Machine-learning estimates for materials that may not exist.

Formula  Symmetry  System  Theory  Remark  Result
Tl2Sn2O7  Fd-3m, #227  (211) surface  ML-DFT (r2SCAN)  -  surface energy γ 1.44 J m-2
Li2In2SiS6  Cc, #9  -  ML-r2SCAN+rVV10  without LO-TO splitting  ω_max(Γ) 571 cm^-1
cubic RbAu(100)/SiO2(001) (P4_32_12) junction  -  -  ML-r2SCAN+rVV10 with HSE06 band edges  -  valence-band offset (RbAu minus SiO2) 4.76 eV
Ag(111) bonded to La-ended La2SiO5(010)  -  -  ML-r2SCAN+rVV10 with HSE06 band edges  -  n-type barrier height 2.65 eV
TaRu/Si(100) interface, with interfacial S  -  -  ML-DFT (r2SCAN)  -  areal energy density of the interface 0.04 J m-2
KNaF2  R-3m, #166  -  ML-DFT (r2SCAN)  -  effective mass of electrons 0.55 m_e
Cs2TlCu3O3  I-4, #82  neutral Cu-site vacancy (VCu), Cu-rich  ML-r2SCAN+U  -  defect formation energy 1.01 eV
Na2B3O4I3  Pmmn, #59  -  ML-DFT (r2SCAN)  -  optical permittivity ε_opt 2.83
Ba2MgPt3Ge4  P-4m2, #115  -  ML-DFT (r2SCAN)  -  unscreened plasma frequency 4.28 eV
Y2ScGaO  P4/mmm  -  ML-DFT (r2SCAN)  without LO-TO splitting  ω_max(Γ) 418 cm^-1
In(101) bonded to SrMoO4(112)  -  -  ML-r2SCAN+rVV10 with HSE06 band edges  -  n-type barrier height 0.86 eV
amorphous Ta0.55Si0.29Y0.16O1.214N0.654  -  -  ML-DFT (r2SCAN)  a learned potential made the glass  estimated electronic gap counting tail states 2.64 eV
CdC10N2H8Br2  Cmmm, #65  -  ML-r2SCAN+rVV10  -  hole effective mass mp* 1.75 m_e
PdAuIn2  I-43m, #217  -  ML-DFT (r2SCAN)  -  modulus of rigidity 24.9 GPa
amorphous W60Pd33Al7  -  -  ML-DFT (r2SCAN)  a learned potential made the glass  formation energy per atom 0.25 eV atom⁻¹
NaAlH4  Pnc2, #30  (102) surface  ML-DFT (r2SCAN)  -  surface energy γ 0.40 J m-2